* LaIr4B4 (P42/n): ML-DFT (r2SCAN) modulus of elasticity in shear 87 GPa